Surrogate-model predictions

[ML-DFT-HSE06] germanium, interstitial vanadium paired with substitutional silicon: binding energy (positive if they attract) (Si_Ge(0) + vanadium_i(+2) → Si_Ge–vanadium_i(+2)) = 0.04 eV